Predictions of a model fitted to DFT for known or invented materials (not first-principles results):

formula & space group & functional & energy separation of the spin-split conduction bands [meV] \\
\hline
RbAl$_{2}$F$_{7}$ & P2/m & ML-r2SCAN with spin–orbit coupling & 0.0 \\
TlIn$_{7}$S$_{8}$ & R3m & ML-r2SCAN with spin–orbit coupling & 5.5 \\
Ag2S2O7 & P-1 & ML-r2SCAN with spin–orbit coupling & 0.0 \\
TlMgSbI6 & P312 & ML-r2SCAN with spin–orbit coupling & 101.9 \\
Na$_{2}$MgSiS$_{4}$ & I$\bar{4}$ & ML-r2SCAN with spin–orbit coupling & 0.0 \\
C$_{18}$H$_{26}$N$_{2}$O$_{14}$Y$_{2}$ & P$\bar{1}$ & ML-r2SCAN with spin–orbit coupling & 0.0 \\
C$_{14}$H$_{19}$IO$_{4}$ & C2 & ML-r2SCAN with spin–orbit coupling & 0.8 \\
Rb3LiAl4O8 & Pbca & ML-r2SCAN with spin–orbit coupling & 0.0 \\
MgInF$_{3}$ & Pm$\bar{3}$m & ML-r2SCAN with spin–orbit coupling & 0.0 \\
KLi$_{2}$(SH)$_{3}$ & P2$_{1}$/m & ML-r2SCAN with spin–orbit coupling & 0.0 \\
CuGaZrSe3 & Cmcm & ML-r2SCAN with spin–orbit coupling & 0.0 \\
Pb3La4Se9 & R3 & ML-r2SCAN with spin–orbit coupling & 84.9 \\
C$_{10}$H$_{9}$Cl$_{3}$OMo & P$\bar{1}$ & ML-r2SCAN with spin–orbit coupling & 0.0 \\
Sn$_{3}$Se$_{2}$O$_{4}$F$_{4}$ & C2/m & ML-r2SCAN with spin–orbit coupling & 0.0 \\
MgZrMoO$_{6}$ & P4$_{2}$nm & ML-r2SCAN with spin–orbit coupling & 2.4 \\
Na2ZnRhF7 & Imma & ML-r2SCAN with spin–orbit coupling & 0.0 \\
Ag$_{2}$LaAtO$_{6}$ & R$\bar{3}$ & ML-r2SCAN with spin–orbit coupling & 0.0 \\
Rb2PtSe2 & Cmc21 & ML-r2SCAN with spin–orbit coupling & 11.0 \\
Ba$_{2}$AlSiP & P2$_{1}$/m & ML-r2SCAN with spin–orbit coupling & 0.0 \\
C$_{3}$H$_{5}$BrN$_{2}$O & P$\bar{1}$ & ML-r2SCAN with spin–orbit coupling & 0.0 \\
K5Rb2ScHg6F22 & Fm-3m, #225 & ML-r2SCAN with spin–orbit coupling & 0.0 \\
Sc$_{2}$(SeO$_{4}$)$_{3}$ & R$\bar{3}$c & ML-r2SCAN with spin–orbit coupling & 0.0 \\
C$_{18}$H$_{16}$N$_{2}$O$_{2}$ & P$\bar{1}$ & ML-r2SCAN with spin–orbit coupling & 0.0 \\
RbGeClF2 & P21/m & ML-r2SCAN with spin–orbit coupling & 0.0 \\
TlAgSbCl$_{3}$F$_{3}$ & C2 & ML-r2SCAN with spin–orbit coupling & 21.8 \\
In3AlP4 & I-42m & ML-r2SCAN with spin–orbit coupling & 0.0 \\
AgCuAl10S16 & P-4m2 & ML-r2SCAN with spin–orbit coupling & 0.1 \\
Rb$_{2}$Li$_{2}$TiSe$_{4}$ & C222 & ML-r2SCAN with spin–orbit coupling & 0.0 \\
Sr2DyGaO5 & Cmc21 & ML-r2SCAN with spin–orbit coupling & 0.0 \\
potassium cerium silver sulfide (K2CeAg2S4) & C2/m & ML-r2SCAN with spin–orbit coupling & 0.0 \\
Y$_{2}$Te$_{3}$ & R$\bar{3}$m & ML-r2SCAN with spin–orbit coupling & 0.0 \\
La$_{17}$Al$_{4}$C$_{9}$N$_{33}$ & F$\bar{4}$3m & ML-r2SCAN with spin–orbit coupling & 0.0 \\